Rough figures, taken from calculations and perturbed at random

Q: What does approximate HSE06 give for a complex of a Ba_Hf substitution and Sc at a Hf site in monoclinic HfO2 (remark: the host may rearrange around Ba_Hf–Sc_Hf(-1); the host may rearrange around Ba_Hf(0))?
A: The energy released by the reaction Ba_Hf(0) + Sc_Hf(-1) → Ba_Hf–Sc_Hf(-1) is 0.85 eV.